# Learned estimates of DFT results for real and hypothetical materials

| Crystal | Theory | Remark | Electron barrier from the first layer into the second [eV] |
|---|---|---|---|
| InGaAs (50% In)/AlSb heterostructure grown on In0.875Al0.125As(001) | ML-HSE06 with spin–orbit coupling | this method failed a lab check | 1.16 |
| GaAs0.6875Sb0.3125/ZnS0.5625Te0.4375 on GaAs(001) | ML-HSE06 with spin–orbit coupling | this method failed a lab check | 0.34 |
| In0.125Al0.25Ga0.625Sb/Al0.6875Ga0.3125As0.5Sb0.5 heterostructure grown on AlP0.25Sb0.75(001) | ML-HSE06 with spin–orbit coupling | this method failed a lab check | 0.02 |
| GaAs/In0.0625Al0.75Ga0.1875As0.5P0.5 heterostructure grown on In0.8125Ga0.1875P(110) | ML-HSE06 with spin–orbit coupling | this method failed a lab check | 0.42 |
| In0.25Ga0.75As0.3125Sb0.6875/GaSb heterostructure grown on ZnTe(001) | ML-HSE06 with spin–orbit coupling | this method failed a lab check | 0.42 |
| AlP/AlGaP (18.75% Al) heterostructure grown on CdTe(110) | ML-HSE06 with spin–orbit coupling | this method failed a lab check | -0.24 |
| InAsSb (18.75% Sb)/AlAs heterostructure grown on InAs(110) | ML-HSE06 with spin–orbit coupling | this method failed a lab check | 0.72 |
| Si0.53125Ge0.34375Sn0.125/SiGe (25% Ge) heterostructure grown on Ge(001) | ML-HSE06 with spin–orbit coupling | this method failed a lab check | -0.38 |
| ZnO/AlGaN (56.25% Al) heterostructure grown on In0.3125Al0.6875N(0001) | ML-HSE06 with spin–orbit coupling | this method failed a lab check | 0.94 |
| SiGe (84.375% Ge)/SiSn (3.125% Sn) heterostructure grown on Si0.9375Sn0.0625(001) | ML-HSE06 with spin–orbit coupling | this method failed a lab check | -0.44 |
| In0.5Ga0.5As0.5Sb0.5/InGaAs (75% In) heterostructure grown on In0.6875Ga0.3125As(001) | ML-HSE06 with spin–orbit coupling | this method failed a lab check | -0.41 |
| In0.25Ga0.75As0.3125Sb0.6875/In0.3125Ga0.6875As0.0625P0.9375 on InP(001) | ML-HSE06 with spin–orbit coupling | this method failed a lab check | 0.03 |
| Hg0.6875Cd0.0625Mg0.25S0.6875Te0.3125/In0.3125Ga0.6875Sb on InP(001) | ML-HSE06 with spin–orbit coupling | this method failed a lab check | 0.88 |
| GaAs0.375Sb0.625/InAs0.5P0.5 on InP(001) | ML-HSE06 with spin–orbit coupling | this method failed a lab check | -0.45 |
| GaAsSb (37.5% Sb)/AlGaSb (62.5% Al) heterostructure grown on GaSb(001) | ML-HSE06 with spin–orbit coupling | this method failed a lab check | 1.01 |
| Al0.1875Ga0.8125Sb/Al0.125Ga0.875As0.1875Sb0.8125 on InAs(110) | ML-HSE06 with spin–orbit coupling | this method failed a lab check | -0.33 |